Surrogate-model predictions

* cubic V3Ge (111)/hexagonal CuS (0001) interface: estimated r2SCAN+rVV10 separation work 4.47 J m⁻²
* monoclinic CuAl (001)/NaCl-type ThGe (100) interface: estimated r2SCAN+rVV10 separation work 2.13 J m⁻²
* hexagonal WN (10-12)/cubic Ir (100) interface: estimated r2SCAN+rVV10 separation work 5.89 J m⁻²
* Pmmn Cu3Al(100) on Pm-3m HfRu(111): estimated r2SCAN+rVV10 separation work 3.69 J m⁻²
* tetragonal Sr2Nb5O9 (001)/cubic GaSb (100) interface: estimated r2SCAN+rVV10 (remark: this method failed a lab check: work of separation) separation work 1.13 J m⁻²
* hexagonal NbSe2 (0001)/rhombohedral RbLuSe2 (10-14) interface: estimated r2SCAN+rVV10 (remark: this method failed a lab check: work of separation) separation work 0.43 J m⁻²
* orthorhombic ScGe (001)/rhombohedral CaCO3 (10-14) interface: estimated r2SCAN+rVV10 (remark: this method failed a lab check: work of separation) separation work 1.17 J m⁻²
* tetragonal Ba2CaWO6 (112)/orthorhombic NiFe2O4 (100) [spinel (110)] interface: estimated r2SCAN+rVV10 separation work 2.75 J m⁻²
* tetragonal TiAlN2 (001) [rock salt (100)]/orthorhombic ScSi (010) interface: estimated r2SCAN+rVV10 separation work 1.7 J m⁻²
* Fd-3m Ge(100) on Fm-3m KF(100): estimated r2SCAN+rVV10 separation work 0.22 J m⁻²
* tetragonal WSi2 (001)/trigonal Ta2C (01-11) interface: estimated r2SCAN+rVV10 separation work 3.76 J m⁻²
* I4/mcm Ba3SiO5(001) on Fm-3m CdO(100): estimated r2SCAN+rVV10 separation work 0.7 J m⁻²
* tetragonal TaTe4 (100)/monoclinic Nb2Se (001) interface: estimated r2SCAN+rVV10 separation work 0.66 J m⁻²
* hexagonal TaB2 (10-11)/orthorhombic YGe (010) interface: estimated r2SCAN+rVV10 separation work 2.69 J m⁻²
* P4/mmm TiAl(110) on Pnma SrRuO3(100): estimated r2SCAN+rVV10 separation work 3.2 J m⁻²
* cubic HfN (100)/cubic V3Si (110) interface: estimated r2SCAN+rVV10 separation work 3.5 J m⁻²